Task: estimate the ML-r2SCAN result for the (10-10) surface of Ce2FeAl3 (space group P63/mmc).
Answer: surface energy 1.20 J/m2

Q: What does ML-r2SCAN+rVV10 give for the (011) surface of CsDyV4Te3 (space group P-1)?
A: The surface energy is 0.41 J/m2.

Task: estimate the ML-r2SCAN result for the (20-1) surface of C5H12N2S (space group C2/c).
Answer: surface energy 0.08 J/m2

Task: estimate the ML-r2SCAN+rVV10 result for the (110) surface of GaInS3 (space group C2/m).
Answer: surface energy 0.42 J/m2

Task: estimate the ML-r2SCAN result for the (01-18) surface of TaNaO3 (space group R3c).
Answer: surface energy 1.26 J/m2

Task: estimate the ML-r2SCAN+U+rVV10 result for the (112) surface of SrSO4 (space group I41/a).
Answer: surface energy 0.67 J/m2

Q: What does ML-r2SCAN give for the (10-14) surface of ScNaSe2 (space group R-3m)?
A: The surface energy is 0.40 J/m2.

Task: estimate the ML-r2SCAN result for the (001) surface of AlNi8 (space group I4/mmm).
Answer: surface energy 2.53 J/m2

Q: What does ML-r2SCAN give for the (001) surface of YLi5S4 (space group P2/m)?
A: The surface energy is 0.40 J/m2.

Task: estimate the ML-r2SCAN result for the (01-15) surface of Cu3Te3S8 (space group R-3m).
Answer: surface energy 0.18 J/m2

Q: What does ML-r2SCAN give for the (11-24) surface of IrTc2N (space group P-6m2)?
A: The surface energy is 2.81 J/m2.

Q: What does ML-r2SCAN give for the (100) surface of Ca3Ir4P4 (space group Immm)?
A: The surface energy is 1.15 J/m2.

Q: What does ML-r2SCAN give for the (101) surface of Mn2SrAs2 (space group I4/mmm)?
A: The surface energy is 0.84 J/m2.

Task: estimate the ML-r2SCAN result for the (011) surface of PbHfSe4 (space group Imm2).
Answer: surface energy 0.19 J/m2

Q: What does ML-r2SCAN give for the (110) surface of Ga2FeSc5 (space group Pbam)?
A: The surface energy is 1.35 J/m2.

Task: estimate the ML-r2SCAN+U result for the (10-4) surface of FeSrF5 (space group P21/c).
Answer: surface energy 0.46 J/m2